Approximate values from a learned model for materials that may not exist:

cubic Zr3Ni20B6 (zirconium nickel boride) (Fm-3m) by ML-r2SCAN -> predicted energy band gap 0.00 eV